crystal, theory, remark, result
trigonal MgI2 (0001)/monoclinic In2Ge2O7 (110), ML-r2SCAN+rVV10 with HSE06 band edges, -, valence band discontinuity ΔEv (positive if higher in MgI2) 1.71 eV
"tetragonal ZnGeP2 (100)/rhombohedral NaErS2 (10-14), fit 2", ML-r2SCAN+rVV10 with HSE06 band edges, 4f levels left out, valence band discontinuity ΔEv (positive if higher in ZnGeP2) 1.30 eV
tetragonal SnO2 (101)/rhombohedral Bi2Te3 (0001), ML-r2SCAN+rVV10 with HSE06 band edges, -, valence band discontinuity ΔEv (positive if higher in SnO2) -2.45 eV
tetragonal InGaSb2 (100) [zincblende (110)]/cubic GaP (110), ML-r2SCAN+rVV10 with HSE06 band edges, -, valence band discontinuity ΔEv (positive if higher in InGaSb2) 0.76 eV
cubic SrS (100)/rhombohedral NaN3 (01-12), ML-r2SCAN+rVV10 with HSE06 band edges, -, valence band discontinuity ΔEv (positive if higher in SrS) 1.34 eV
tetragonal Ba2SnO4 (001)/cubic RbBr (100), ML-r2SCAN+rVV10 with HSE06 band edges, -, valence band discontinuity ΔEv (positive if higher in Ba2SnO4) 1.24 eV
P-4m2 Si3Ge(112) [diamond structure (110)] on Pnma YAlO3(001), ML-r2SCAN+rVV10 with HSE06 band edges, -, valence band discontinuity ΔEv (positive if higher in Si3Ge) 4.61 eV
tetragonal RbAlF4 (111)/orthorhombic Ag2BaSnS4 (001), ML-r2SCAN+rVV10 with HSE06 band edges, -, valence band discontinuity ΔEv (positive if higher in RbAlF4) -5.46 eV
monoclinic YNbO4 (010)/cubic AlAs (111)A, ML-r2SCAN+rVV10 with HSE06 band edges, -, valence band discontinuity ΔEv (positive if higher in YNbO4) -4.05 eV
cubic SrO (100)/tetragonal TeO2 (110), ML-r2SCAN+rVV10 with HSE06 band edges, -, valence band discontinuity ΔEv (positive if higher in SrO) 0.15 eV
cubic SrCl2 (111)/trigonal La2O3 (0001), ML-r2SCAN+rVV10 with HSE06 band edges, -, valence band discontinuity ΔEv (positive if higher in SrCl2) -1.04 eV
P42/mnm SnO2(100) on Pm-3m BaSnO3(100), ML-r2SCAN+rVV10 with HSE06 band edges, -, valence band discontinuity ΔEv (positive if higher in SnO2) -0.37 eV
Pnma CaTiO3(010) on P-4m2 AlInP2(001) [zincblende (100)], ML-r2SCAN+rVV10 with HSE06 band edges, -, valence band discontinuity ΔEv (positive if higher in CaTiO3) -2.09 eV
orthorhombic V2MoO8 (010)/hexagonal GaN (10-10), ML-r2SCAN+rVV10 with HSE06 band edges, -, valence band discontinuity ΔEv (positive if higher in V2MoO8) -0.70 eV
orthorhombic CoAsS (120)/trigonal CaZn2P2 (0001), ML-r2SCAN+rVV10 with HSE06 band edges, -, valence band discontinuity ΔEv (positive if higher in CoAsS) -0.73 eV
β-BaO2H2 (10-1)/tetragonal Zn3P2 (001), ML-r2SCAN+rVV10 with HSE06 band edges, -, valence band discontinuity ΔEv (positive if higher in BaO2H2) -4.07 eV